Machine-learning estimates, not calculations

Compound	Symmetry	System	Theory	Result
wurtzite AlN	P63mc	complex of a Ga_N substitution and a Mn atom occupying an Al site	ML-predicted HSE06	Fermi-level-dependent binding energy at the conduction band's bottom -0.65 eV
4H-SiC	-	C at a site normally held by Si immediately neighbouring the Zn-on-C substitution	surrogate HSE06	charge-conserving binding energy for C_Si(0) + Zn_C(+2) → C_Si–Zn_C(+2) 2.22 eV
monoclinic HfO2	P21/c	Sc-on-Hf substitution as a nearest neighbour of interstitial Cr	ML-HSE06	binding energy (positive if they attract) (Sc_Hf(-1) + Cr_i(+1) → Sc_Hf–Cr_i(0)) 0.53 eV
monoclinic ZrO2	-	scandium in place of one zirconium atom next to substitutional tin on the zirconium sublattice	surrogate HSE06	binding energy (positive if they attract) (between neutral defects) 0.13 eV
α-Al2O3	-	Hf_Al substitution paired with S in place of one O atom	estimated HSE06	binding energy (positive if they attract) (Hf_Al(-2) + S_O(0) → Hf_Al–S_O(-2)) 0.8 eV
zinc-blende GaAs	F-43m	Li in place of one Ga atom next to substitutional Si on the As sublattice	estimated HSE06	fixed-charge binding energy (q = -3) -1.1 eV
monoclinic Ga2O3	-	nearest-neighbor pair of zinc replacing a gallium atom and a Mo_Ga substitution	ML-predicted HSE06	energy gain upon Mo_Ga(0) + Zn_Ga(-1) → Mo_Ga–Zn_Ga(-1) 0.05 eV
ceria (CeO2)	Fm-3m	Be on Ce's site next to Si on O's site	ML-HSE06	binding energy for Be_Ce(-2) + Si_O(+2) → Be_Ce–Si_O(0) 3.31 eV
diamond cubic Si	Fd-3m	complex of Zn at a Si site and interstitial Na	ML-HSE06	charge-conserving binding energy for Zn_Si(-2) + Na_i(+1) → Zn_Si–Na_i(-1) 1.12 eV
β-Si3N4	-	Re_Si-O_i pair	ML-HSE06	binding energy (positive if they attract) (between neutral defects) 2.43 eV
bixbyite Sc2O3	-	Sr in place of one Sc atom next to a Co_i interstitial	estimated HSE06	Fermi-level-dependent binding energy at the conduction band's bottom 0.02 eV
HfZrO4	Pc	one O atom in an interstitial position and one P atom in place of a host Hf atom side by side, an ordered alloy	ML-predicted HSE06	pair binding energy for a Fermi level at the conduction band's bottom 0.1 eV
tetragonal SrTiO3	I4/mcm	one H atom in an interstitial position directly beside Se substituting for O	estimated HSE06	neutral binding energy 0.03 eV
zincite (ZnO)	-	Si_O substitution beside Al replacing a Zn atom	estimated HSE06	binding energy with the Fermi level at the valence band's top -1.6 eV
rutile SnO2	-	nearest-neighbor pair of an Y_Sn substitution and Ti in place of one Sn atom	ML-HSE06	charge-conserving binding energy for Ti_Sn(+1) + Y_Sn(+1) → Ti_Sn–Y_Sn(+2) 0.53 eV
zinc-blende CdTe	-	nearest-neighbor pair of interstitial O and a Ni atom at an interstitial site	ML-estimated HSE06	neutral complex dissociation energy 0.26 eV
α-quartz GeO2	P3121	Y at a Ge site beside I in place of one O atom	ML-HSE06	pair binding energy (I_O(+1) + Y_Ge(+1) → I_O–Y_Ge(+2)) 1.95 eV
α-quartz SiO2	-	first-neighbour pair formed by one Li atom in place of a host Si atom and one S atom in place of a host O atom	ML-HSE06	binding energy for Li_Si(+1) + S_O(0) → Li_Si–S_O(+1) 6.05 eV
hexagonal GaN	-	B on Ga's site next to interstitial Ni	ML-HSE06	pair binding energy for a Fermi level at the valence band's top 0.99 eV
CuAu-I ordered InGaAs2	P-4m2	silver replacing an indium atom next to a Ti_Ga substitution, an ordered alloy	ML-HSE06	complex binding energy with E_F at the valence band's top 0.21 eV
diamond	-	extra, interstitial O atom beside an extra, interstitial C atom	ML-predicted HSE06	binding energy, neutral complex from neutral partners 3.45 eV
MgO	Fm-3m	Se at an O site beside S in place of one O atom	ML-estimated HSE06	binding energy of the pair in charge state +2 1.11 eV
α-SnO	-	C on O's site next to Li on Sn's site	estimated HSE06	binding energy (positive if they attract) (C_O(+4) + Li_Sn(-1) → C_O–Li_Sn(+3)) 1.96 eV
crystalline InGaZnO4, with Ga and Zn ordered in rows	-	substitutional Li on the In site and the Be-on-Ga substitution side by side	ML-HSE06	defect-pair binding energy for Be_Ga(-1) + Li_In(-1) → Be_Ga–Li_In(-2) 0 eV